Estimated by a model fitted to DFT

HfO2 [Pca21], La occupying one Hf site next to a single Co interstitial | estimated HSE06 | binding energy (positive if they attract) (La_Hf(-1) + Co_i(0) → La_Hf–Co_i(-1)) 0.36 eV